{"compound": "SrAuIn", "space_group": "Pnma", "system": "neutral strontium vacancy (VSr), strontium chemical potential at its upper limit", "method": "ML-r²SCAN", "formation energy [eV]": 2.44}
{"compound": "MoRh3 on AlN(10-10)", "method": "ML-r²SCAN with HSE06 band edges", "remark": "this method failed a lab check", "electron barrier [eV]": 3.05}